YVO₄ (110)/Na (110) interface; ML-r2SCAN+rVV10 with HSE06 band edges; Schottky barrier to the conduction band: 0.13 eV
hexagonal TaS₂ (0001)/tetragonal BaTe₂ (112) junction; ML-r2SCAN+rVV10 (remark: this method failed a lab check); work of separation: 0.68 J/m2
orthorhombic Ra₂MoO₄ (radium molybdenum oxide) [Pnma], (201) face; ML-DFT (r2SCAN); NH₃ adsorption energy (r2SCAN): -0.98 eV
orthorhombic ScCoIr₂B₂ (scandium cobalt iridium boride) [Cmmm], (150) face; ML-DFT (r2SCAN); work function Φ: 4.51 eV